Surrogate-model predictions for real and hypothetical materials.

| crystal | space group | method | result |
|---|---|---|---|
| monoclinic Rb3NaGa4Te6 (rubidium sodium gallium telluride) | C2/m | ML-r2SCAN+rVV10 | magnetization M 0.000 μ_B/atom |
| monoclinic Ca7GdS6IO16 | P21 | ML-r2SCAN meta-GGA | elastic constant C44 32.9 GPa |
| trigonal TiBeO3 (titanium beryllium oxide) | P3m1 | ML-r2SCAN meta-GGA | largest piezoelectric energy harvesting (PEH) figure of merit 12.83 GPa |
| tetragonal LuIr2Si2 (lutetium iridium silicide) | P4/nmm | ML-r2SCAN meta-GGA | reflectivity at 650 nm 53.0 % |
| tetragonal Eu3Sc5SiTe5S4 | I4mm | ML-r2SCAN meta-GGA | absorptive part ε_2 of the interband dielectric function averaged from 800 to 2500 nm 6.9 |
| tetragonal AgZnVO4 (silver zinc vanadium oxide) | I-4 | ML-r2SCAN meta-GGA | Poisson's ratio σ 0.392 |
| orthorhombic Zn2PtO4 (zinc platinum oxide) | Imma | ML-GW (G0W0 from r2SCAN) | predicted minimum direct band gap with spin-orbit coupling 2.57 eV |
| Sr3IrFe3 | C2/m | ML-r2SCAN meta-GGA | ρλ product along the best axis 25.2 ×10⁻¹⁶ Ω m² |